CdK2B6O11 (C2/c), at 300 K / ML-r2SCAN / isotopically pure lattice thermal conductivity 1.29 W/(m K)
AlAsF6 (R-3), at 300 K / ML-r2SCAN / isotopically pure lattice thermal conductivity 4.1 W/(m K)
cadmium magnesium oxide (CdMg2O3) (Cmc21), temperature: 300 / ML-r2SCAN / mean lattice thermal conductivity with one isotope of each element at 300 K by the Boltzmann equation in r2SCAN 17.0 W/(m K)
lutetium manganese aluminum oxide (Lu17MnAl6O36) (P1), at 300 K / ML-r2SCAN / isotopically pure lattice thermal conductivity 5.8 W/(m K)
Sr3Cr2MoO9 (P-3m1), at 300 K / ML-r2SCAN+U / isotopically pure lattice thermal conductivity 6.9 W/(m K)
K2RbBi2RhS6 (C2/c) / ML-r2SCAN+rVV10 / mean lattice thermal conductivity with one isotope of each element at 300 K by the Boltzmann equation in r2SCAN 1.37 W/(m K)
Te2O11P2 (Fmm2), temperature: 300 / ML-r2SCAN / mean lattice thermal conductivity with one isotope of each element at 300 K by the Boltzmann equation in r2SCAN 2.98 W/(m K)
Sr3Nb6Si4O26 (P-62m), temperature: 300 / ML-r2SCAN / mean lattice thermal conductivity with one isotope of each element at 300 K by the Boltzmann equation in r2SCAN 1.70 W/(m K)
RhCu2O2F (Pnma), at 300 K / ML-r2SCAN / isotopically pure lattice thermal conductivity 8.4 W/(m K)
CoFeAs2P2O8 (P212121) / ML-r2SCAN / mean lattice thermal conductivity with one isotope of each element at 300 K by the Boltzmann equation in r2SCAN 1.65 W/(m K)
copper titanium oxide (Cu2TiO3) (Cm), at 300 K / ML-r2SCAN / isotopically pure lattice thermal conductivity 4.2 W/(m K)
ErCe6Sb3Te14 (R3m) / ML-r2SCAN+rVV10 / mean lattice thermal conductivity with one isotope of each element at 300 K by the Boltzmann equation in r2SCAN 1.05 W/(m K)
La2BaSi3O10 (P-1) / ML-r2SCAN / mean lattice thermal conductivity with one isotope of each element at 300 K by the Boltzmann equation in r2SCAN 1.74 W/(m K)
SrCuHg2F8 (P-1), at 300 K / ML-r2SCAN / isotopically pure lattice thermal conductivity 1.24 W/(m K)
lithium titanium nitride (Li2TiN2) (P63/mmc), temperature: 300 / ML-r2SCAN / mean lattice thermal conductivity with one isotope of each element at 300 K by the Boltzmann equation in r2SCAN 9.8 W/(m K)
MoF4 (I41/a), at 300 K / ML-r2SCAN+U / isotopically pure lattice thermal conductivity 3.6 W/(m K)
CoSe2O6F2 (P-3), at 300 K / ML-r2SCAN+U+rVV10 / isotopically pure lattice thermal conductivity 2.11 W/(m K)
CoTlSbF6 (P3), at 300 K / ML-r2SCAN+U / isotopically pure lattice thermal conductivity 0.71 W/(m K)
sodium magnesium oxide (Na2Mg2O3) (P21/c), temperature: 300 / ML-r2SCAN / mean lattice thermal conductivity with one isotope of each element at 300 K by the Boltzmann equation in r2SCAN 2.87 W/(m K)
LiAlTe2 (I-42d) / ML-r2SCAN+rVV10 / mean lattice thermal conductivity with one isotope of each element at 300 K by the Boltzmann equation in r2SCAN 7.1 W/(m K)
Sn3Ge3Te5SeS6 (Imm2), temperature: 300 / ML-r2SCAN / mean lattice thermal conductivity with one isotope of each element at 300 K by the Boltzmann equation in r2SCAN 1.17 W/(m K)
NbDyCa5Sb6O24 (P321), at 300 K / ML-r2SCAN / isotopically pure lattice thermal conductivity 1.86 W/(m K)
KTmSe2 (R-3m), at 300 K / ML-r2SCAN / isotopically pure lattice thermal conductivity 4.2 W/(m K)
Sr2Ga4Si4W3O21 (Pnma), at 300 K / ML-r2SCAN / isotopically pure lattice thermal conductivity 2.78 W/(m K)
Ag6Mg2Ge3S11 (C2/m), at 300 K / ML-r2SCAN / isotopically pure lattice thermal conductivity 0.40 W/(m K)
magnesium molybdenum fluoride (MgMoF5) (C2/c), at 300 K / ML-r2SCAN / isotopically pure lattice thermal conductivity 3.4 W/(m K)
Mg2Ta4Co5Sb9 (I-4), at 300 K / ML-r2SCAN+rVV10 / isotopically pure lattice thermal conductivity 5.7 W/(m K)
SrAl2SiO8H4 (I41/a), at 300 K / ML-r2SCAN / isotopically pure lattice thermal conductivity 3.6 W/(m K)
yttrium aluminum chromium oxide (Y2AlCrO6) (P21/c), at 300 K / ML-r2SCAN+U+rVV10 / isotopically pure lattice thermal conductivity 10.2 W/(m K)
CoMg2La4GeS9 (C2/c), at 300 K / ML-r2SCAN / isotopically pure lattice thermal conductivity 0.95 W/(m K)
HfAg2I6O18 (R-3), at 300 K / ML-r2SCAN / isotopically pure lattice thermal conductivity 0.91 W/(m K)
Cu3HfEr2B3S11 (P312) / ML-r2SCAN+rVV10 / mean lattice thermal conductivity with one isotope of each element at 300 K by the Boltzmann equation in r2SCAN 1.37 W/(m K)